Q: What does ML-r²SCAN, quasi-harmonic to first order give for NHoO$_2$ (space group Fm$\bar{3}$m, no. 225)?
A: The direction-averaged linear expansion coefficient α$_L$(300 K) computed with the r2SCAN functional is 9.8 10⁻⁶/K.

Q: What does ML-r²SCAN+rVV10, quasi-harmonic to first order give for Li3P (space group Fm-3m)?
A: The direction-averaged linear expansion coefficient α$_L$(300 K) computed with the r2SCAN functional is 34.0 10⁻⁶/K.

Q: What does ML-r²SCAN give for H$_{22}$C$_{26}$Br$_2$O$_9$ (space group C2/c, no. 15)?
A: The orientation-averaged linear expansion coefficient α(300 K) is 21.7 10⁻⁶/K.

Task: estimate the ML-r²SCAN result for ordered Mg$_{0.125}$Cd$_{0.875}$S (space group Fd$\bar{3}$m, no. 227).
Answer: orientation-averaged linear expansion coefficient α(300 K) 13.6 10⁻⁶/K